formula & symmetry & case & method & remark & result \\
\hline
Bi(0001)/Hf-terminated SrHfO$_3$(101) & - & - & ML-r2SCAN+rVV10 & this method failed a lab check & work of separation 0.5 J/m² \\
monoclinic Mg$_2$VN$_3$ (magnesium vanadium nitride) & Cc & - & ML-r2SCAN & - & estimated band gap 1.9 eV \\
tetragonal Y$_7$VSn$_4$Ru$_2$ intermetallic & P4/nmm & - & ML-r2SCAN & - & formation energy -0.7 eV per atom \\
Pm7Ag7Ir14Pt5 & Imma & (112) surface & ML-r2SCAN & - & work function 4.0 eV \\
hexagonal YRb$_3$Ge$_2$O$_7$ & P6$_3$/m & - & ML-r2SCAN, without spin-orbit coupling, over all directions & - & mean electron effective mass 0.5 electron masses \\
tetragonal AgLaOS(001)/tetragonal Ba$_2$ZnN$_2$(001) & - & - & ML-r2SCAN+rVV10 & this method failed a lab check & work of separation 1.5 J/m² \\
hexagonal NiSb(0001)/cubic Si(100) & - & - & ML-r2SCAN+rVV10 & this method failed a lab check & work of separation 3.3 J/m² \\
1L ZrNCl on a Pd(100) electrode & - & - & ML-r2SCAN+rVV10 with HSE06 band edges & this method failed a lab check & electron barrier 0.2 eV \\
monoclinic FeZnSb$_6$ (iron zinc antimonide) & C2/m & (1 1 $\bar{1}$) slab & ML-r2SCAN+rVV10 & - & work function 4.6 eV \\
ScNi2 on diamond(110) & - & - & ML-r2SCAN with HSE06 band edges & this method failed a lab check & electron barrier 4.2 eV \\
amorphous In$_{27}$Hf$_{9.9}$Al$_{1.1}$O$_{62}$ & - & - & ML-r2SCAN+rVV10 & a learned potential made the glass & Young's modulus 116 GPa \\
monoclinic ScZrS$_3$ (scandium zirconium sulfide) & C2/m & - & ML-HSE06 & - & estimated band gap 0.0 eV \\
tetragonal LaY$_4$Au$_5$ intermetallic & P4/mmm & - & ML-r2SCAN & - & estimated band gap 0.0 eV \\
In0.25Ga0.75As0.0625P0.9375/In0.25Al0.75As0.1875P0.8125 on Ge(110) & - & - & ML-HSE06 + SOC & this method failed a lab check & electron barrier from the first layer into the second -0.1 eV \\
Hg3CuRu4O14 & R-3m & neutral O vacancy, O-rich & ML-r2SCAN & - & formation energy 0.8 eV \\
Sc3GaS6 & Cmc21 & P on S's site & an ML model of the study of a defect (r2SCAN, against HSE06's band edges) & further charges may be stable & defect's formation energy in mid-gap, under the growth that favours it 1.3 eV \\
W(110)/SrO-terminated SrTiO$_3$(001) & - & - & ML-r2SCAN+rVV10 with HSE06 band edges & - & electron barrier 0.1 eV \\
monoclinic Ba$_3$Ga$_2$Ge$_4$ (barium gallium germanide) & C2/m & - & ML-r2SCAN & - & estimated band gap 0.0 eV \\
monoclinic NaCu$_2$Sc$_3$Te$_6$ (sodium copper scandium telluride) & C2/m & (7 1 0) slab, from the bulk band edges & ML-HSE06 & - & ionization potential 4.8 eV \\
amorphous SiO2/HfO2 with an oxide layer of W, at 10.9×10¹⁴ cations/cm² & - & - & ML-r2SCAN & a learned potential made the glass; this method failed a lab check; the HfO2 is largely crystalline & threshold shift -0.22 V \\
Ni with Au in solid solution (700 K) & - & - & ML-r2SCAN & - & free energy of segregation to grain boundaries -0.6 eV \\
CaFe2O4-type SrY$_2$O$_4$ & - & N substituting for O (N$_{O}$), at the defect's most favorable μ limit & ML-r2SCAN with HSE06 band edges & further charges may be stable & formation energy with Fermi level in mid gap 1.4 eV \\
amorphous La71Zr17Ta12 oxide & - & - & ML-r2SCAN+rVV10 & a learned potential made the glass & Young's modulus 89 GPa \\
monoclinic Ho$_3$Mo$_2$WCl$_3$O$_{12}$(0 1 0) surface & Cc & - & ML-r2SCAN & - & surface energy 0.5 J/m² \\
tetragonal YAu$_4$P$_3$ (yttrium gold phosphide) & P4/mmm & (1 0 2) slab & ML-BEEF-vdW, on RPBE's structures & - & adsorption energy of H by BEEF-vdW 0.0 eV \\
tetragonal Cd$_2$OS & I$\bar{4}$2d & Cd on the S site (Cd$_{S}$) & ML-r2SCAN with HSE06 band edges & further charges may be stable & transition level above valence band (+1/0) 1.2 eV \\
UNiAs & P-62m & - & ML-r2SCAN & - & plasma frequency 1.1 eV \\
interface of Sr$_{0.5}$Pb$_{0.5}$SnO$_3$ with KNb$_{0.5}$Sb$_{0.5}$O$_3$ (substrate: GdScO$_3$(001)) & - & - & an ML model of a dielectric-dependent hybrid + SOC & this method failed a lab check & electron barrier from the first layer into the second 0.3 eV \\
Cs3NaU3S8 & R-3m & - & ML-r2SCAN+rVV10 & - & bulk modulus 35 GPa \\
orthorhombic La$_2$Pd$_2$In intermetallic & Amm2 & - & ML-r2SCAN & - & resistivity at 300 K 71 μΩ cm \\
orthorhombic Y$_3$Sc$_2$Mg$_2$ intermetallic & Cmmm & (1 1 1) slab & ML-r2SCAN & - & surface energy 1.1 J/m² \\
orthorhombic CsTcO$_4$ (cesium technetium oxide) & Pbcn & - & ML-r2SCAN & - & formation energy -1.9 eV per atom \\